% Mn2Os2Cl7: ML-estimated Debye characteristic temperature = 206 K